crystalline ZrC on amorphous Al2O3 / ML-r²SCAN (remark: a learned potential made the glass) / unrelaxed interfacial separation energy per unit area: 1.63 J/m^2
largely disordered Ir3Mg on amorphous ZrO2 / ML-r²SCAN (remark: a learned potential made the glass) / unrelaxed interfacial separation energy per unit area: 3.23 J/m^2
Pt3Be on amorphous SiO2 / ML-r²SCAN (remark: a learned potential made the glass) / unrelaxed interfacial separation energy per unit area: 0.64 J/m^2
SbHf on amorphous HfSiO4 / ML-r²SCAN (remark: a learned potential made the glass) / unrelaxed interfacial separation energy per unit area: 0.73 J/m^2
RuSr on amorphous ZrO2 / ML-r²SCAN (remark: a learned potential made the glass) / unrelaxed interfacial separation energy per unit area: 2.55 J/m^2
crystalline Ta3ZrC4 on amorphous ZrO2 / ML-r²SCAN (remark: a learned potential made the glass) / unrelaxed interfacial separation energy per unit area: 2.07 J/m^2
NiFe on amorphous ZrO$_2$ / ML-r²SCAN (remark: a learned potential made the glass) / unrelaxed interfacial separation energy per unit area: 1.99 J/m^2
Nb3Pb on amorphous Al2O3 / ML-r²SCAN (remark: a learned potential made the glass) / unrelaxed interfacial separation energy per unit area: 0.74 J/m^2
PdAl on amorphous HfO$_2$ / ML-r²SCAN (remark: a learned potential made the glass) / unrelaxed interfacial separation energy per unit area: 1.76 J/m^2
NiSi$_3$ on amorphous SiO$_2$ / ML-r²SCAN (remark: a learned potential made the glass) / unrelaxed interfacial separation energy per unit area: 0.60 J/m^2
Ni$_3$Ru on amorphous SiO$_2$ / ML-r²SCAN (remark: a learned potential made the glass) / unrelaxed interfacial separation energy per unit area: 0.82 J/m^2
Ni$_3$Pt on amorphous HfO$_2$, with 2 O/nm² at the interface / ML-r²SCAN (remark: a learned potential made the glass) / unrelaxed interfacial separation energy per unit area: 2.26 J/m^2